Rough figures, taken from calculations and perturbed at random.

For Hf on Y's site next to a vacancy of O in cubic Y2O3 (Ia-3), the minimum energy found with respect to the nearest pair for charge +3 and defect–defect distance 4.22 Å at the approximate r2SCAN level of theory is about -0.19 eV.
At the approximate r2SCAN level, the minimum energy found with respect to the nearest pair for charge -2 and defect–defect distance 5.87 Å for the Vac(In)-Sn(In) complex in CuAu-I ordered InGaAs2 (P-4m2, ordered alloy structure) (remark: Sn_In–v_In can rearrange into a lower defect) is 0.25 eV.
With the approximate r2SCAN functional, the minimum energy found with respect to the nearest pair for charge +2 and defect–defect distance 4.34 Å for Ge on Ga's site next to Si on Ga's site in beta-Ga2O3 (C2/m) works out to about -0.05 eV.
For the minimum energy found with respect to the nearest pair for charge +2 and defect–defect distance 4.37 Å for the Ti(Al)-Hf(Al) complex in wurtzite AlN, the approximate r2SCAN value is -0.18 eV.
In this work, the minimum energy found with respect to the nearest pair for charge -1 and defect–defect distance 3.85 Å for the Zn(Al)-Y(Al) complex in alpha-Al2O3 (R-3c) at the approximate r2SCAN level is 0.10 eV.
Here the minimum energy found with respect to the nearest pair for charge -2 and defect–defect distance 4.44 Å for the N(S)-N(S) complex in molybdenite (MoS2) (P63/mmc) (remark: N_S–N_S(-2) has its parts in two layers) is given by approximate r2SCAN as 0.46 eV.
We report the approximate r2SCAN minimum energy found with respect to the nearest pair for charge -2 and defect–defect distance 3.74 Å for the Li(Ga)-As(N) complex in wurtzite GaN (P63mc) (remark: As_N–Li_Ga can rearrange into a lower defect) as 0.50 eV.
In this work, the minimum energy found with respect to the nearest pair for charge 0 and defect–defect distance 3.93 Å for the F(O)-Al(Ge) complex in tetragonal GeO2 at the approximate r2SCAN level is 0.4 eV.
Within the approximate r2SCAN approximation, the minimum energy found with respect to the nearest pair for charge 0 and defect–defect distance 4.54 Å for the W(Hf)-Ca(Hf) complex in baddeleyite-type HfO2 takes the value about 0.4 eV.
For the Sn(Si)-Al(Si) complex in diamond cubic Si, approximate r2SCAN gives the minimum energy found with respect to the nearest pair for charge -1 and defect–defect distance 4.52 Å as about 0.02 eV.
Entry for the Zn(Al)-Ti(Al) complex in w-AlN: approximate r2SCAN minimum energy found with respect to the nearest pair for charge 0 and defect–defect distance 4.37 Å = 0.4 eV.
With the approximate r2SCAN functional, the minimum energy found with respect to the nearest pair for charge 0 and defect–defect distance 4.53 Å for the La(Hf)-F(O) complex in HfSiO4 (I41/amd) works out to 0.3 eV.
Method: approximate r2SCAN; property: minimum energy found with respect to the nearest pair for charge 0 and defect–defect distance 4.76 Å; structure: Al on Sn's site next to Ta on Sn's site in rutile SnO2 (P42/mnm); value: about -0.11 eV.
If approximate r2SCAN is used for the Ti(Si)-S(C) complex in 4H-SiC, the resulting minimum energy found with respect to the nearest pair for charge +2 and defect–defect distance 3.15 Å is 0.6 eV.
Turning to the Sb(Si)-P(Si) complex in diamond cubic Si, the approximate r2SCAN minimum energy found with respect to the nearest pair for charge +2 and defect–defect distance 5.45 Å amounts to -0.5 eV.
